Rough figures, taken from calculations and perturbed at random

Crystal, Space group, Case, Functional, Remark, Result
zinc-blende GaP, -, zinc replacing a gallium atom paired with zinc replacing a gallium atom, approximate HSE06, -, binding energy (positive if they attract) (Fermi level at the valence band's top) -0.03 eV
wurtzite GaN, -, complex of Ca substituting for Ga and a Li interstitial, approximate HSE06, -, binding energy (positive if they attract) (Ca_Ga(0) + Li_i(+1) → Ca_Ga–Li_i(+1)) -0.08 eV
α-quartz SiO2, -, S-on-O substitution as a nearest neighbour of the O monovacancy, approximate HSE06, -, binding energy (positive if they attract) (S_O(0) + v_O(-1) → S_O–v_O(-1)) 0.32 eV
zinc-blende SiGe, -, "vacancy of Si next to a vacancy of Si, an ordered alloy", approximate HSE06, v_Si–v_Si(+1) can rearrange into a lower defect; v_Si–v_Si can rearrange into a lower defect, energy released by the reaction v_Si(0) + v_Si(+1) → v_Si–v_Si(+1) 0.79 eV
HfO2, Pca21, first-neighbour pair formed by a single O interstitial and an extra O atom between lattice sites, approximate HSE06, -, E_B (neutral) 0.1 eV
hexagonal La2O3, P-3m1, nearest-neighbour configuration of a vacant O site and Hf on the La sublattice, approximate HSE06, -, binding energy for Hf_La(+1) + v_O(+2) → Hf_La–v_O(+3) 0.66 eV
"Hf0.5Zr0.5O2 in hafnia's polar orthorhombic form, with Hf and Zr in alternate (001) planes", -, complex of Mg at a Hf site and N replacing an O atom, approximate HSE06, -, Fermi-level-dependent binding energy at the conduction band's bottom -0.74 eV
zinc-blende SiC, -, complex of B replacing a C atom and a H interstitial, approximate HSE06, -, binding energy for E_F pinned at mid-gap 2.11 eV
alpha-Al2O3, R-3c, complex of substitutional C on the Al sublattice and C in place of one Al atom, approximate HSE06, the host may rearrange around C_Al–C_Al(0); C_Al–C_Al(0) may not be converged, binding energy for all-neutral constituents 5.44 eV
zinc-blende InP, -, nearest-neighbour pair of C at a site normally held by P and the Zn_In substitutional defect, approximate HSE06, -, binding energy for all-neutral constituents -0.73 eV
alpha-Ge, -, F interstitial paired with interstitial O, approximate HSE06, -, fixed-charge binding energy (q = -1) 0.66 eV
zinc-blende BAs, -, vacancy of As next to interstitial H, approximate HSE06, v_As–H_i(0) can rearrange into a lower defect; v_As–H_i can rearrange into a lower defect; v_As(0) can rearrange into a lower defect, binding energy for E_F pinned at mid-gap 4.01 eV
monoclinic ZrO2, -, nearest-neighbor pair of Cl on the O site and C substituting for O, approximate HSE06, the host may rearrange around C_O–Cl_O(+7); C_O–Cl_O(+7) may not be converged; C_O(+6) may not be converged; the host may rearrange around Cl_O(+3); a level of C_O–Cl_O may be missing, equilibrium binding energy at the host's own trapped hole's level -1.07 eV
β-Ga2O3, -, complex of In on the Ga site and a Ga vacancy, approximate HSE06, In_Ga–v_Ga(-3) may not be converged; In_Ga–v_Ga can rearrange into a lower defect; v_Ga can rearrange into a lower defect, "energy lowering upon pairing, In_Ga(0) + v_Ga(-3) → In_Ga–v_Ga(-3) -0.25 eV"
zinc-blende CdTe, F-43m, Cl_Te-H_i complex, approximate HSE06, -, pair binding energy at total charge 0 1.15 eV
w-AlN, -, Ca on the Al site paired with a H_i interstitial, approximate HSE06, -, binding energy (positive if they attract) (between neutral defects) 4.68 eV
cubic BN, -, O at a site normally held by N immediately neighbouring O on the N sublattice, approximate HSE06, -, binding energy (positive if they attract) (between neutral defects) 1.66 eV